ML estimates.

Calculations on Ca–Si–C glass (27 at.% Ca, 7 at.% Si and 66 at.% C, mass density 2.945 g cm⁻³) with ML-r2SCAN+rVV10 (remark: a learned potential made the glass) yield a formation energy per atom of 0.1 eV/atom.
Calculations on SiSrMgOx glass (Si:Sr:Mg = 69:18:13) with ML-r2SCAN+rVV10 (remark: a learned potential made the glass) yield a formation energy per atom of -3.1 eV/atom.
With ML-r2SCAN+rVV10 with HSE06 band edges, we obtain for Fm-3m HgF2(111) on top of I-42d CuInS2(110) a valence band step from CuInS2 to HgF2 of -2.0 eV.
Calculations on PrTl2Cl5 in Pnma, no. 62 with ML-HSE (remark: 4f levels left out) yield a predicted bandgap energy of 4.4 eV.
With ML-r²SCAN, we obtain for Al4NiFe3 in Pmmm, no. 47 a plasma energy of 2.6 eV.
With ML-r2SCAN+rVV10, we obtain for amorphous Bi30Te46Sb24 (remark: a learned potential made the glass) a density ρ of 6.5 g/cc.
With ML-r²SCAN, we obtain for a (011) slab of NbPd in Pnma, no. 62 a workfunction of 4.3 eV.
With ML-r²SCAN, we obtain for Sc3In3P4O4 in C2/m a bulk modulus of 84 GPa.
With ML-r²SCAN, we obtain for crystalline Ta3SrN4 on amorphous Al2O3 (remark: a learned potential made the glass; this method failed a lab check) an eWF of 3.8 eV.
With ML-r²SCAN, we obtain for a (201) slab of SrNaBP2O8 in Cc, no. 9 a surface formation energy of 0.7 J/m².
With ML-LDA, we obtain for the (211) surface of YPtZn2 in Fm-3m a workfunction of 3.7 eV.
With ML-r2SCAN+rVV10, we obtain for C16H14ClNO3S in P1, no. 1 a conduction-band effective mass of 8 m₀.
Calculations on a vacant Ag site in Sn5Ag6Mg3Sr4Se9S11 in R3, no. 146 (under the most favorable growth conditions for the defect) with ML-r2SCAN with HSE06 band edges (remark: further charges may be stable) yield a midgap formation energy of 0.2 eV.
Calculations on LuAu2CrS4 in C2/c with ML-r²SCAN yield a bulk modulus of 67 GPa.
Calculations on dilute-limit Y incorporation in C in P63/mmc, no. 194 with ML-r2SCAN+rVV10 yield a heat of solution with respect to the pure elemental solute of 6.2 eV.
With ML-r2SCAN+rVV10, we obtain for MgCaSbCl in R-3m, no. 166 a conduction-band effective mass of 0.4 m₀.
Calculations on interstitial Sb in CoSbO4 in P2/c, no. 13 with ML-DD-RSH-CAM (remark: further charges may be stable) yield an ε(0/-) − Ev of 3.7 eV.
Calculations on Ge–As–S glass (5 at.% Ge, 16 at.% As and 79 at.% S) with ML-r2SCAN+D3 (remark: a learned potential made the glass) yield a formation energy per atom of 0.0 eV/atom.
With ML-r²SCAN, we obtain for the (13-44) surface of LiSbSe2 in R-3 (from the bulk band edges) a valence band maximum below the vacuum level of 5.3 eV.
With ML-r2SCAN+rVV10 with HSE06 band edges, we obtain for the monolayer GeSe/Hf(0001) interface (remark: this method failed a lab check) a φBn of 1.1 eV.
Calculations on a film of Ag(111) on MoB2(10−14) (rhombohedral MoB2 structure) with ML-r2SCAN+rVV10 (remark: this method failed a lab check) yield a W_sep of 2.3 J/m².
Calculations on the (100) surface of CsSbTe2 in P21/c (from the bulk band edges) with ML-HSE yield a valence band maximum below the vacuum level of 4.3 eV.
Calculations on amorphous W87P13 oxide with ML-r2SCAN+rVV10 (remark: a learned potential made the glass) yield a density ρ of 5.0 g/cc.
With ML-DD-RSH-CAM, we obtain for interstitial Nb in NbAg3Te4 in P-43m, no. 215 (remark: further charges may be stable) an ε(0/-) − Ev of 1.5 eV.